CaDyScS4 (P2/m) | ML-r2SCAN, quasi-harmonic to first order | r2SCAN-calculated average linear thermal expansivity at T = 300 K 11.0 10⁻⁶/K